| compound | space group | system | method | remark | result |
|---|---|---|---|---|---|
| amorphous Sc20.2Si10.6Ti5.9O63.3 | - | - | an ML model of a learned potential | - | mass density (ρ) 3.4 g/cm3 |
| orthorhombic SnAg2TeSe2 | No. 36 | Sb substitutional on Sn (Sb(Sn)) | ML-DD-RSH-CAM | further charges may be stable | (+/0) charge transition level above the VBM 0.4 eV |
| orthorhombic SnTiO4 | No. 30 | - | ML-HSE | - | electronic dielectric constant 4.7 |
| CaCoSi4O10 | Ccce | - | ML-r2SCAN+U | - | hole mass 21 m₀ |
| Mn3Ni3Pd | Cm | - | ML-r²SCAN | - | predicted Eg 0.0 eV |
| Li2AgSb(110)/GdTaO4(010) junction | - | - | ML-r2SCAN+rVV10 | this method failed a lab check | work of separation (WoS) 0.7 J/m² |
| cubic Al7Co8Mg | No. 221 | - | ML-r²SCAN | without LO-TO splitting | top zone-centre optical mode 425 cm^-1 |
| CuAu(101) on a ZrC(001) substrate | - | - | ML-r2SCAN+rVV10 | this method failed a lab check | interfacial cleavage energy 2.2 J/m² |
| rhombohedral TaHf4C5 | No. 166 | (0001) surface plane | ML-r²SCAN | - | WF 3.5 eV |
| hexagonal AlTcC2 | No. 194 | - | ML-r²SCAN | - | predicted Eg 0.0 eV |
| Ga0.3125In0.6875As/Mg0.3125Cd0.6875Se on InAs(001) | - | - | ML-HSE06 + SOC | this method failed a lab check | barrier height for electrons going from In0.6875Ga0.3125As to Cd0.6875Mg0.3125Se 0.6 eV |
| orthorhombic In2O3 (indium oxide) | No. 60 | Ti substitutional on O (Ti(O)) | ML-HSE | further charges may be stable | (+/0) charge transition level above the VBM 2.6 eV |
| AlP0.875Sb0.125/Al0.1875Ga0.8125Sb on In0.5625Al0.4375As(001) | - | - | ML-HSE06 + SOC | this method failed a lab check | barrier height for holes going from AlP0.875Sb0.125 to Al0.1875Ga0.8125Sb -1.0 eV |
| F-terminated diamond(111)–Lu interface | - | - | ML-r²SCAN | - | interfacial energy per unit area (γ_int) -6.1 J/m² |
| SbMoS5 | Cm | at 300 K | ML-r2SCAN+U | - | monoisotopic lattice thermal conductivity 4 W/mK |
| amorphous Te28.2Ba4.1Nb2.1O65.6 | - | - | ML-r2SCAN with HSE06's shift | a learned potential made the glass; this method failed a lab check | predicted E_Tauc 3.6 eV |
| rhombohedral ordered MgS0.25Se0.75 | No. 160 | - | ML-r²SCAN | - | ε∞ (r2SCAN) 4.1 |
| PbHfO3/Ag0.5K0.5NbO3 on Sr0.5Pb0.5SnO3(001) | - | - | an ML model of a dielectric-dependent hybrid + SOC | this method failed a lab check | barrier height for electrons going from PbHfO3 to K0.5Ag0.5NbO3 -1.1 eV |
| LaPtAl2 | Cmcm | (110) surface | ML-r²SCAN | - | WF 2.8 eV |
| monoclinic Ba6TeWCl4O8 | No. 13 | - | ML-r2SCAN, quasi-harmonic to first order | - | mean linear thermal expansion coefficient at 300 K from r2SCAN 16 ppm/K |
| amorphous Hf25.8Y9.1O65.2 | - | - | ML-r2SCAN+rVV10 | a learned potential made the glass | tensile modulus 140 GPa |
| orthorhombic BaBr2·H2O | No. 62 | (001) surface plane | ML-r²SCAN | - | E_surf 0.2 J/m² |
| orthorhombic ordered Sr0.4Ca0.6 | No. 43 | - | ML-r²SCAN | - | ωp 2.0 eV |
| AcGaSn3W | Pmma | - | ML-r2SCAN, quasi-harmonic to first order | - | mean linear thermal expansion coefficient at 300 K from r2SCAN 12 ppm/K |